# Learned estimates of DFT results for possibly hypothetical materials (not calculations)

monoclinic ZrS$_3$ (001)/NiO (110) [F$\bar{4}$3m]; ML-r2SCAN+rVV10 with HSE06 band edges; valence offset (film less substrate) -0.50 eV
ZrFe6Ge4 (space group R-3m), Fe and Ge on each other's sites, charge: 0; ML-r²SCAN; energy to exchange two nearby atoms 1.99 eV
Rb2NaRuBr6 (space group I4/m); ML-G0W0 with spin-orbit coupling; estimated band gap 2.17 eV
Pb (100)/1L-WSi$_2$N$_4$ contact; ML-r2SCAN+rVV10 with HSE06 band edges (remark: this method failed a lab check); electron barrier 0.78 eV